MnRuRhSi in F-43m / ML-r2SCAN / bulk modulus B<sub>0</sub> 241 GPa
Zr<sub>2</sub>AlSi<sub>2</sub> in P4/mbm / ML-PBEsol / bulk modulus B<sub>0</sub> 135 GPa
Ta6Zn9Ga9Au5 in P4/mmm / ML-r2SCAN / bulk modulus B<sub>0</sub> 138 GPa
ErNiAl<sub>2</sub> in P-6m2 / ML-r2SCAN / bulk modulus B<sub>0</sub> 104 GPa
Sc15Ge16WO48 in C2/m / ML-r2SCAN / bulk modulus B<sub>0</sub> 158 GPa
LiLa<sub>2</sub>O<sub>3</sub> in Cmmm / ML-r2SCAN+rVV10 / bulk modulus B<sub>0</sub> 130 GPa
PdCuSi in P4/nmm / ML-r2SCAN / bulk modulus B<sub>0</sub> 163 GPa
Sc<sub>4</sub>PdPt<sub>2</sub>Ag in R-3m / ML-r2SCAN / bulk modulus B<sub>0</sub> 127 GPa